Estimates, from a fitted model

For each compound: ML-estimated volume per atom V₀ [Å³ per atom]; ML-estimated heat conductivity [W/(m K)]; ML-estimated Debye temperature [K]; ML-estimated bulk modulus B [GPa]; ML-estimated formation enthalpy [eV/atom]
H2K3Li2O10V is 13.14 1.16 318 28.2 -1.52
Br2C4O11Zr2 is 14.71 3.73 313 32.7 -2.05
Sr0.01Ba0.99CuSi2O6 is 13.90 2.72 384 71 -2.79
CaCd2N2 is 14.99 7.2 377 106 -0.33
NdFeGe2O7 is 12.46 3.49 437 129 -2.35
Rb2Bi2P2Se9 is 29.9 0.55 151 18.4 -0.53
AgSmV4O12 is 14.04 1.54 353 80 -2.45
KLiTe2 is 33.2 0.97 162 16.4 -0.91